Machine-learning estimates, not calculations

orthorhombic SrSn(001)/hexagonal Nb2AlC(0001) / ML-estimated r²SCAN+rVV10 / work per unit area to separate the interface into two free surfaces: 2.16 J/m2
hexagonal WC(10-10)/cubic LaNi2(110) / ML-estimated r²SCAN+rVV10 / work per unit area to separate the interface into two free surfaces: 4.03 J/m2
rhombohedral PdCoO2(01-12)/cubic K3AuO(110) / ML-estimated r²SCAN+rVV10 (remark: this method failed a lab check: work of separation) / work per unit area to separate the interface into two free surfaces: 0.69 J/m2
tetragonal Nb3B2(100)/cubic Mg2Ge(111) / ML-estimated r²SCAN+rVV10 (remark: this method failed a lab check: work of separation) / work per unit area to separate the interface into two free surfaces: 2.24 J/m2
hexagonal WC(10-10)/cubic Nb3Te(110) / ML-estimated r²SCAN+rVV10 / work per unit area to separate the interface into two free surfaces: 5.07 J/m2
Pmn21 WTe2(001) on I41/amd TbAsO4(100) / ML-estimated r²SCAN+rVV10 (remark: this method failed a lab check: work of separation) / work per unit area to separate the interface into two free surfaces: 0.31 J/m2
cubic YMg(110)/cubic InSb(110) / ML-estimated r²SCAN+rVV10 (remark: this method failed a lab check: work of separation) / work per unit area to separate the interface into two free surfaces: 1.66 J/m2
Ni(111) on NiSi(210) (MnP structure) / ML-estimated r²SCAN+rVV10 (remark: this method has passed no lab check, and failed one on pairs that react) / reversible work per unit area to separate the interface into two free surfaces: 3.79 J/m2
P4/nmm ZrSiS(001) on Pm-3m SrMg(110) / ML-estimated r²SCAN+rVV10 / work per unit area to separate the interface into two free surfaces: 1.22 J/m2
Fm-3m PbSe(100) on Pa-3 ZnSe2(100) / ML-estimated r²SCAN+rVV10 / work per unit area to separate the interface into two free surfaces: 0.57 J/m2
hexagonal VB2(10-11)/hexagonal YSi2(11-20) / ML-estimated r²SCAN+rVV10 / work per unit area to separate the interface into two free surfaces: 2.16 J/m2
C40-type TaSi2(0001)–K(110) interface / ML-estimated r²SCAN+rVV10 (remark: this method has passed no lab check, and failed one on pairs that react) / reversible work per unit area to separate the interface into two free surfaces: 0.97 J/m2
cubic PtAl(111)/trigonal CaMg2N2(0001) / ML-estimated r²SCAN+rVV10 (remark: this method failed a lab check: work of separation) / work per unit area to separate the interface into two free surfaces: 2.06 J/m2
cubic Al(111)/orthorhombic Ca2GeO4(100) / ML-estimated r²SCAN+rVV10 (remark: this method failed a lab check: work of separation) / work per unit area to separate the interface into two free surfaces: 0.74 J/m2
P63/mmc TiSe(10-10) on Fddd RuAl2(111) / ML-estimated r²SCAN+rVV10 (remark: this method failed a lab check: work of separation) / work per unit area to separate the interface into two free surfaces: 1.31 J/m2
Pmmn Cu3Al(001) on Cc Ga2Se3(010) / ML-estimated r²SCAN+rVV10 (remark: this method failed a lab check: work of separation) / work per unit area to separate the interface into two free surfaces: 1.07 J/m2
hexagonal Nb2AlC(0001)/cubic ZrN(100) / ML-estimated r²SCAN+rVV10 / work per unit area to separate the interface into two free surfaces: 2.68 J/m2
cubic LaSe(100)/tetragonal TaMoN(001) / ML-estimated r²SCAN+rVV10 / work per unit area to separate the interface into two free surfaces: 1.2 J/m2
P6/mmm TaB2(0001) on P-3m1 MgCl2(0001) / ML-estimated r²SCAN+rVV10 (remark: this method failed a lab check: work of separation) / work per unit area to separate the interface into two free surfaces: 0.25 J/m2
cubic LaRu2(110)/orthorhombic ScSi(010) / ML-estimated r²SCAN+rVV10 / work per unit area to separate the interface into two free surfaces: 3.17 J/m2
orthorhombic BaGeO3(001)/hexagonal CdBr2(0001) / ML-estimated r²SCAN+rVV10 / work per unit area to separate the interface into two free surfaces: 0.27 J/m2
tetragonal V3S(100)/cubic ZnTe(110) / ML-estimated r²SCAN+rVV10 (remark: this method failed a lab check: work of separation) / work per unit area to separate the interface into two free surfaces: 1.51 J/m2
I41/amd Sn(110) on P6/mmm SrPd5(11-21) / ML-estimated r²SCAN+rVV10 / work per unit area to separate the interface into two free surfaces: 2.82 J/m2
Pm-3m VTc(110) on F-43m AlSb(110) / ML-estimated r²SCAN+rVV10 (remark: this method failed a lab check: work of separation) / work per unit area to separate the interface into two free surfaces: 2.75 J/m2